Surrogate-model predictions

{"compound": "GaN", "system": "-1 state of H interstitial, wurtzite", "method": "estimated r2SCAN", "migration barrier [eV]": 1.67}
{"compound": "In0.5Ga0.5As, with In and Ga in alternate (001) planes (the real alloy is mostly random)", "system": "mobile interstitial Ru carrying total charge +1", "method": "ML-estimated r2SCAN", "migration energy [eV]": 0.48}
{"compound": "Rh", "system": "Au substituting Rh and migrating via a Rh vacancy, fcc", "method": "estimated r2SCAN", "migration barrier [eV]": 1.8}
{"compound": "TiN", "system": "vacancy-assisted Ta on N sites (with V_N), rock-salt", "method": "ML-estimated r2SCAN", "migration energy [eV]": 3.86}
{"compound": "monoclinic HfO2", "system": "Si on interstitial sites, q = -2", "method": "estimated HSE06", "kinetic barrier to long-range diffusion [eV]": 1.94}
{"compound": "BN", "space_group": "F-43m", "system": "0 state of diffusing Se interstitials, zinc-blende", "method": "estimated r2SCAN", "diffusion barrier [eV]": 1.64}
{"compound": "MgO", "system": "-2 state of vacancy-assisted Sn on Mg sites (with V_Mg), rock-salt", "method": "surrogate r2SCAN", "activation energy for migration [eV]": 2.42}
{"compound": "Al2O3", "space_group": "C2/m", "system": "0 state of C on interstitial sites, θ-phase", "method": "ML-predicted r2SCAN", "migration barrier [eV]": 1.52}
{"compound": "GaAs", "space_group": "F-43m", "system": "interstitially diffusing Mn carrying total charge 0, zinc-blende", "method": "ML-estimated HSE06", "activation energy for migration [eV]": 0.42}
{"compound": "Ge", "space_group": "Fd-3m", "system": "H_Ge–V_Ge complex [-1], diamond-cubic", "method": "ML-predicted HSE06", "migration barrier [eV]": 1.41}
{"compound": "SnO2", "system": "diffusing As interstitials carrying total charge -1, rutile", "method": "ML-predicted r2SCAN", "energy barrier for diffusion (excluding formation) [eV]": 0.8}
{"compound": "ZrSiO4", "system": "interstitial Te atoms with charge 0, zircon-type", "method": "ML-predicted r2SCAN", "hopping barrier for long-range diffusion [eV]": 0.32}
{"compound": "TiO2", "system": "-1 state of H_int, anatase", "method": "ML-predicted r2SCAN", "energy barrier for diffusion (excluding formation) [eV]": 0.74}
{"compound": "hafnon, HfSiO4", "system": "mobile interstitial Ge in charge state +2", "method": "surrogate r2SCAN", "rate-limiting migration barrier [eV]": 0.64}
{"compound": "La2O3", "space_group": "P-3m1", "system": "Lu in interstitial configuration, q = +1, hexagonal", "method": "surrogate r2SCAN", "migration barrier [eV]": 1.28}
{"compound": "Au", "system": "F(Au) diffusing via V(Au), fcc", "method": "ML-estimated r2SCAN", "long-range migration barrier [eV]": 0.39}